These calculated values have been blurred a little, so none is exact

{"formula": "HfO2", "sg": "Pca21", "case": "Si on Hf's site next to a vacancy of O", "xc": "approximate hybrid DFT (HSE06)", "(+/0) CTL above the VBM [eV]": 4.8}